potassium rhodium oxide K3RhO4 (P21212)
functional: ML-r2SCAN meta-GGA
G-modulus: 17.0 GPa

I41/amd ZrSiO4(110) on P-31m BaSb2O6(10-11)
functional: ML-r²SCAN+rVV10 with HSE06 band edges
valence band step from BaSb2O6 to ZrSiO4: 0.13 eV

intermetallic Co28Al (I-43m)
functional: ML-DFT (PBEsol)
bulk resistivity at room temperature: 7.7 μΩ·cm

intermetallic SrCaPt8La2 (P6/mmm)
functional: ML-r2SCAN meta-GGA
ħω_p: 3.17 eV